Machine-learning estimates, not calculations

Compound, Space group, System, Method, Result
zinc-blende GaAs, -, Zr_Ga–In_Ga pair, ML-predicted HSE06, binding energy for In_Ga⁰ + Zr_Ga⁺ ⇌ (In_Ga–Zr_Ga)⁺ (positive = bound) 0 eV
α-Al2O3, R-3c, Br on O's site next to interstitial O, surrogate HSE06, binding energy for Br_O⁺ + O_i⁺ ⇌ (Br_O–O_i)²⁺ (positive = bound) 0.03 eV
wurtzite GaN, P63mc, Li_i–N_Ga pair, ML-predicted HSE06, binding energy for N_Ga⁺ + Li_i⁺ ⇌ (N_Ga–Li_i)²⁺ (positive = bound) 0.22 eV
α-quartz SiO2, -, V_Si–As_O pair, ML-estimated HSE06, binding energy for As_O⁰ + V_Si⁰ ⇌ (As_O–V_Si)⁰ (positive = bound) 8.1 eV
ordered Hf0.5Zr0.5O2, Pc, "Fe_Hf–As_O pair, modeled as an ordered alloy", ML-HSE06, binding energy for As_O⁰ + Fe_Hf⁻ ⇌ (As_O–Fe_Hf)⁻ (positive = bound) 1.12 eV
C, Fd-3m, defect pair of interstitial vanadium and substitutional F, estimated HSE06, binding energy for F_C²⁻ + vanadium_i⁰ ⇌ (F_C–vanadium_i)²⁻ (positive = bound) 6.04 eV
4H-SiC, P63mc, Te_C–Ta_C pair, ML-HSE06, "binding energy for p-type limit, E_F = E_v (positive = bound) -0.75 eV"
monoclinic HfO2, P21/c, O_i–Li_i pair, estimated HSE06, binding energy for E_F = E_v + E_g/2 (positive = bound) 0.98 eV
beta-Si3N4, P63/m, Li on Si's site next to interstitial N, ML-predicted HSE06, "binding energy for n-type limit, E_F = E_c (positive = bound) -2.74 eV"
w-AlN, -, Sn_Al–Fe_Al pair, ML-predicted HSE06, binding energy for neutral pair from neutral constituents (positive = bound) 1.95 eV
wurtzite ZnO, P63mc, S_O–I_O pair, ML-estimated HSE06, binding energy for neutral pair from neutral constituents (positive = bound) 0.09 eV
bixbyite Y2O3, -, Sr_Y–Be_Y pair, estimated HSE06, binding energy for Be_Y⁰ + Sr_Y⁻ ⇌ (Be_Y–Sr_Y)⁻ (positive = bound) 0.45 eV